Estimates, from a fitted model

# room-temperature ML-estimated bandgap for Cs2MgSn0.15Ge2.85Se8
value = '2.08 eV'
We study LaSbTe2O, whose ML-estimated thermal conductivity is 1.3 W/m·K.
BiNiSO has an ML-estimated thermal conductivity k of 2.54 W/m·K.
Property summary for CaGe2Sb2: ML-estimated lattice part of the thermal conductivity, 2.5 W/(m K).